Estimates for ideal, clean interfaces

We ran ML-r2SCAN+rVV10 on orthorhombic Y4C5(100) with a tetragonal FeNi(001) overlayer and found that its work of separation is 1.8 J/m².
When rhombohedral molybdenum diboride (10-14) with a hexagonal niobium gallium carbide (0001) overlayer is calculated with ML-r2SCAN+rVV10, the work of separation is 5.1 J/m².
When cubic silver bromide (100) with a rhombohedral bismuth(0001) overlayer is calculated with ML-r2SCAN+rVV10 (remark: this method failed a lab check: work of separation), the work of separation is 0.5 J/m².
We ran ML-r2SCAN+rVV10 on tetragonal molybdenum disilicide (110) with a hexagonal titanium(0001) overlayer and found that its work of separation is 4.7 J/m².
When hexagonal nickel antimonide (10-10) with a cubic MgPd(111) overlayer is calculated with ML-r2SCAN+rVV10, the work of separation is 2.1 J/m².
When tetragonal lanthanum oxybromide (001) with a tetragonal indium(101) overlayer is calculated with ML-r2SCAN+rVV10 (remark: this method failed a lab check: work of separation), the work of separation is 0.2 J/m².
We ran ML-r2SCAN+rVV10 on cubic iron(110) with a cubic bismuth iridate (100) overlayer and found that its work of separation is 2.3 J/m².
We ran ML-r2SCAN+rVV10 on Pm-3m YZn(100) on Fm-3m ScS(100) and found that its work of separation is 1.9 J/m².
When tetragonal tin dioxide (100) with a cubic nickel(100) overlayer is calculated with ML-r2SCAN+rVV10 (remark: this method failed a lab check: work of separation), the work of separation is 2 J/m².
We ran ML-r2SCAN+rVV10 on P6/mmm TiB2(10-12) on P4/mmm CoPt(001) and found that its work of separation is 4.6 J/m².
We ran ML-r2SCAN+rVV10 on cubic trinickel silicide (100) with a tetragonal yttrium disilicide (001) overlayer and found that its work of separation is 4.4 J/m².
We ran ML-r2SCAN+rVV10 on orthorhombic germanium selenide (001) with an orthorhombic zinc germanium nitride (010) overlayer and found that its work of separation is 1 J/m².
When cubic TiTc(111) with a cubic vanadium(110) overlayer is calculated with ML-r2SCAN+rVV10, the work of separation is 5.5 J/m².
When orthorhombic thorium diselenide (101) with a cubic ZrMo2(110) overlayer is calculated with ML-r2SCAN+rVV10 (remark: this method failed a lab check: work of separation), the work of separation is 1.9 J/m².
When orthorhombic Ba2ZnBi2(110) with a cubic nickel(100) overlayer is calculated with ML-r2SCAN+rVV10 (remark: this method failed a lab check: work of separation), the work of separation is 1.5 J/m².
We ran ML-r2SCAN+rVV10 on orthorhombic yttrium monosilicide (001) with a rhombohedral PtTe(0001) overlayer and found that its work of separation is 1.1 J/m².
When hexagonal Ti2GaN(0001) with a cubic ScRh3(110) overlayer is calculated with ML-r2SCAN+rVV10, the work of separation is 5.3 J/m².
When tetragonal actinium oxybromide (001) with a trigonal titanium diselenide (0001) overlayer is calculated with ML-r2SCAN+rVV10 (remark: this method failed a lab check: work of separation), the work of separation is 0.3 J/m².
We ran ML-r2SCAN+rVV10 on cubic HfMo2(110) with a rhombohedral Ti5Al2C3(0001) overlayer and found that its work of separation is 4 J/m².
When I41md NbAs(101) on R-3m Ba2PCl(0001) is calculated with ML-r2SCAN+rVV10 (remark: this method failed a lab check: work of separation), the work of separation is 0.8 J/m².
We ran ML-r2SCAN+rVV10 on orthorhombic ScAlN2(110) [wurtzite (10-10)] with a rhombohedral aluminum fluoride (11-20) overlayer and found that its work of separation is 2.3 J/m².
We ran ML-r2SCAN+rVV10 on cubic sodium chloride (110) with a monoclinic scandium disilicate (010) overlayer and found that its work of separation is 0.7 J/m².
When Pm-3m LaCd(111) on R-3m PtCoO2(0001) is calculated with ML-r2SCAN+rVV10, the work of separation is 4.7 J/m².
We ran ML-r2SCAN+rVV10 on P-62m TaN(10-11) on I-42d AgGaSe2(101) (remark: this method failed a lab check: work of separation) and found that its work of separation is 1.4 J/m².